Crystal	Space group	Theory	Direct absorption at 589 nm [per μm]
tetragonal SrBaH2Cl2	P4mm	ML-r2SCAN shifted to the HSE06 gap	0.0